These calculated values have been blurred a little, so none is exact

| Crystal | Case | Method | Result |
|---|---|---|---|
| diamond cubic Si | Au occupying one Si site with the Na_i defect as its nearest neighbour | approximate HSE06 | -1/-2 charge-state transition energy above the VBM 0.82 eV |
| polar orthorhombic HfO2 | 1NN complex of the C_O substitutional defect with Mg at a site normally held by Hf | approximate HSE06 | +1/-1 level, VBM-referenced 4.13 eV |